Estimated by a model fitted to DFT

At the ML-estimated r2SCAN+rVV10 level, Cmcm HfSi2 (010) grown on P4_12_12 SiO2 (001) (remark: this method failed a lab check: work of separation) shows a work of separation of 2.98 J/m².